Estimates from a network trained on simulations for known or invented materials (not simulated directly):

Bi1 S6 Sb3 (Cm) by ML-r2SCAN and r2SCAN+rVV10 -> refractive index 3.44